Estimated by a model fitted to DFT

rutile SnO2 (space group P42/mnm), nearest-neighbor pair of S replacing an O atom and Na substituting for Sn | ML-estimated HSE06 (remark: shallow levels aren't counted) | (-1/-3) level measured from the valence band maximum 2.56 eV
beta-Si3N4, Te_N substitutional defect in the first coordination shell of Fe at an interstitial site | ML-predicted HSE06 (remark: shallow levels aren't counted) | transition level above valence band (+1/-1) 4.28 eV
rutile TiO2 (space group P42/mnm), As_O-V_O pair | ML-estimated HSE06 (remark: shallow levels aren't counted) | +1/-1 thermodynamic level (from VBM) 3.23 eV
wurtzite AlN, substitutional Sn on the Al sublattice beside a Ge atom occupying an Al site | estimated HSE06 (remark: shallow levels aren't counted) | E(0/-2) − E_VBM 4.92 eV
2H-WSe2, 1NN complex of the B-on-W substitution with an extra H atom between lattice sites | ML-estimated HSE06 (remark: shallow levels aren't counted) | thermodynamic 0/-1 level above the valence band 0.23 eV
diamond-cubic Ge (space group Fd-3m), Cu interstitial paired with a vacancy on the Ge sublattice at nearest-neighbour distance | ML-estimated HSE06 (remark: shallow levels aren't counted) | 0/-1 level, VBM-referenced 0.16 eV
HfZrO4 (space group Pc), nearest-neighbour configuration of the Fe_Hf substitutional defect and Ga on the Hf sublattice, an ordered alloy | estimated HSE06 (remark: shallow levels aren't counted) | -3/-4 level relative to the VBM 5.39 eV
crystalline InGaZnO4, with Ga and Zn ordered in rows, Re on Zn's site next to interstitial F | ML-estimated HSE06 (remark: shallow levels aren't counted) | E(+1/0) − E_VBM 2.96 eV
wurtzite BeO (space group P63mc), Se at a site normally held by O next to La substituting for Be | ML-HSE06 (remark: shallow levels aren't counted) | location of ε(+1/-1) above the valence band edge 7.62 eV
bixbyite In2O3, Cl atom occupying an O site next to a Mo_In substitution | surrogate HSE06 (remark: shallow levels aren't counted) | +4/+3 level, VBM-referenced 1.24 eV
4H-SiC, complex of a B atom occupying a C site and an In_Si substitution | ML-estimated HSE06 (remark: shallow levels aren't counted) | energy of the 0/-1 transition above the valence band top 1.12 eV
alpha-Al2O3 (space group R-3c), As on O's site next to interstitial Cu | estimated HSE06 (remark: shallow levels aren't counted) | ε(+3/+2) − E_V 1.66 eV
HfO2 (space group Pca21), nearest-neighbor pair of Te on the O site and a Si atom occupying a Hf site | ML-estimated HSE06 (remark: shallow levels aren't counted) | transition level above valence band (+2/0) 2.11 eV
diamond, N_i defect next to Al on the C sublattice | ML-predicted HSE06 (remark: shallow levels aren't counted) | ε(0/-1) referenced to the valence band edge 3.18 eV
monoclinic ZrO2, Lu substituting for Zr next to a Ti atom occupying a Zr site | estimated HSE06 (remark: shallow levels aren't counted) | thermodynamic charge transition level (-1/-2) from the valence band 3.99 eV
beta-Ga2O3 (space group C2/m), In_Ga-Mo_Ga complex | ML-HSE06 (remark: shallow levels aren't counted) | position of the +2/+1 level above the VBM 2.04 eV
hexagonal GaN, B occupying one Ga site adjacent to a single Na atom replacing Ga | surrogate HSE06 (remark: shallow levels aren't counted) | transition level above valence band (0/-1) 0.7 eV
rutile GeO2 (space group P42/mnm), first-neighbour pair formed by the As_Ge substitutional defect and the Na-on-Ge substitution | ML-estimated HSE06 (remark: shallow levels aren't counted) | thermodynamic 0/-1 level above the valence band 1.08 eV
diamond cubic Si, O on Si's site next to W on Si's site | surrogate HSE06 (remark: shallow levels aren't counted) | transition level above valence band (+1/0) 0.83 eV
sphalerite ZnTe, Ti at a site normally held by Zn paired with K on the Zn sublattice at nearest-neighbour distance | ML-predicted HSE06 (remark: shallow levels aren't counted) | ε(0/-1) − E_V 1.15 eV
zinc-blende SiGe, C on the Si site next to a Be interstitial, an ordered alloy | surrogate HSE06 (remark: shallow levels aren't counted) | (+1/0) level measured from the valence band maximum 0.2 eV
zinc-blende GaP (space group F-43m), Cl_P-V_P complex | ML-estimated HSE06 (remark: shallow levels aren't counted) | transition level above valence band (+1/0) 1.4 eV
hexagonal La2O3 (space group P-3m1), carbon at an oxygen site next to carbon in place of one oxygen atom | estimated HSE06 (remark: shallow levels aren't counted) | ε(+4/+2) above the valence band maximum 2.42 eV
Cu2O (space group Pn-3m), single P atom replacing O as a nearest neighbour of Cl on the O sublattice | ML-HSE06 (remark: shallow levels aren't counted) | transition level for 0/-2 relative to the VBM 1.66 eV